Task: estimate the ML-DFT (r2SCAN) result for the (12̄0) surface of Al₃ZnSeN₃ (P1, no. 1).
Answer: surface formation energy 1.68 J m⁻²

Q: What does ML-DFT (PBEsol) give for the (101̄2) surface of Pt₂ErSi₃ (P6/mmm, no. 191)?
A: The surface formation energy is 1.30 J m⁻².

Q: What does ML-r2SCAN+rVV10 give for the (111) surface of Sn₅Sc₃K₃ (P4̄3m, no. 215)?
A: The surface formation energy is 0.55 J m⁻².

Q: What does ML-r2SCAN+rVV10 give for the (210) surface of AlPdRu₂ (Fm3̄m, no. 225)?
A: The surface formation energy is 2.54 J m⁻².

Q: What does ML-r2SCAN+rVV10 give for the (403̄) surface of Hf₁₂Fe₃Cu₃Sb₂Au (Cm, no. 8)?
A: The surface formation energy is 2.04 J m⁻².

Task: estimate the ML-DFT (r2SCAN) result for the (111̄) surface of SbO (R3̄m, no. 166).
Answer: surface formation energy 0.13 J m⁻²

Task: estimate the ML-r2SCAN+rVV10 result for the (100) surface of Cs2WO4 (Pnma).
Answer: surface formation energy 0.35 J m⁻²

Task: estimate the ML-DFT (r2SCAN) result for the (210) surface of HfPaC₂ (Fd3̄m, no. 227).
Answer: surface formation energy 2.09 J m⁻²

Task: estimate the ML-DFT (r2SCAN) result for the (121) surface of Ni₃Co₄ (Immm, no. 71).
Answer: surface formation energy 2.31 J m⁻²

Q: What does ML-r2SCAN+rVV10 give for the (110) surface of Hg₂AsBr (I4̄2d, no. 122)?
A: The surface formation energy is 0.26 J m⁻².

Q: What does ML-r2SCAN+rVV10 give for the (010) surface of AsPSe₃ (Pnn2, no. 34)?
A: The surface formation energy is 0.18 J m⁻².

Q: What does ML-DFT (r2SCAN) give for the (3-1-21) surface of Al4Ru3 (R-3)?
A: The surface formation energy is 2.27 J m⁻².